# Properties predicted by machine learning (not first-principles results)

V2Zn4O9 in P21, Fe atom occupying a vanadium lattice site (Fe(V))
functional: ML-hybrid DFT (HSE06)
remark: further charges may be stable
charge-state transition level (0/-1) under the CBM: 2.3 eV

Co2CeAs in Pnma
functional: ML-DFT (r2SCAN)
net magnetization: 0.01 μB per atom

Cr4FeAgS8 in Cm
functional: ML-r²SCAN shifted to the HSE06 gap
photon energy at which the direct absorption coefficient reaches 1 μm⁻¹: 1.3 eV

Nb2TiB6 in P6/mmm
functional: ML-DFT (r2SCAN)
Fermi velocity vF (rms): 8 ×10⁵ m/s

Ca2MgC3O9 in P212121, (001) surface plane, from the bulk band edges
functional: ML-DFT (r2SCAN)
E_vac − E_CBM: 1.1 eV

SiMnO3 in I4/m
functional: ML-DFT (r2SCAN)
cohesive energy: 5.9 eV/atom

NaPF6 in R-3m
functional: ML-r²SCAN+rVV10
hole effective mass in the ab plane: 5 m0

SrLa3Y2Ga6Cu8 in P63/mmc
functional: ML-DFT (r2SCAN)
ρ × λ (worst axis): 24 ×10⁻¹⁶ Ω m²

SrNaCl3 in Pm-3m
functional: ML-hybrid DFT (HSE06)
Δn: 0.00

nickel orthotitanate in P21/c, interstitial H atom (H(i)), in the growth that favours it most
functional: ML-r²SCAN with HSE06 band edges
remark: further charges may be stable
charge-state +1 formation energy (EF at the VB maximum): -1.4 eV

Al3GaN4 in Cm
functional: ML-r²SCAN shifted to the HSE06 gap
589 nm refractive index: 2.1

Mg4BaSr3 in P4/mmm
functional: ML-DFT (r2SCAN)
unscreened intraband plasma energy: 3.8 eV

PbPd4GeAs2 in Pm
functional: ML-DFT (r2SCAN)
lateral contraction ratio ν: 0.37

BeMg9HfSb8 in P-1, antisite Hf on the Sb sublattice (Hf(Sb)), in the growth that favours it most
functional: ML-r²SCAN+rVV10 with HSE06 band edges
remark: further charges may be stable
charge-state -1 formation energy (EF at the VB maximum): 3.1 eV

Co8VY3 in R-3m
functional: ML-DFT (r2SCAN)
T_Debye: 264 K

Pt3Sr4 in R-3c
functional: ML-DFT (r2SCAN)
imaginary dielectric function ε2 (interband only) at 0.75 eV: 33

Zr3NbMn8 in R3m
functional: ML-DFT (r2SCAN)
current spin polarisation P: 12 %

Al2Mn3Ge3O12 garnet
functional: ML-HSE06, on the structure from r²SCAN+U, of the electrons alone, at long wavelengths
refraction index: 1.9

Cd0.0625Mg0.9375Se0.5Te0.5/In0.375Al0.625As0.5Sb0.5 on InSb(001)
functional: ML-HSE06 + SOC
predicted bandgap of the first layer: 2.0 eV

Ba2Nb2O7 in Cmcm
functional: ML-DFT (r2SCAN)
predicted dE_g^dir/d ln V: -0.4 eV

AgHgSeI in P1
functional: ML-r²SCAN+rVV10
largest frequency gap in the phonon band structure: 38 cm-1

C4WIr3 in Fmmm
functional: ML-DFT (r2SCAN)
bulk modulus (K): 329 GPa

Si53C33H14 glass (2.085 g/cc)
functional: ML-r²SCAN+rVV10
remark: a learned potential made the glass; the potential biases the coordination
average atomic coordination: 4

PbY4Hf2O12 in P-1
functional: ML-DFT (r2SCAN)
predicted lowest direct bandgap: 2.9 eV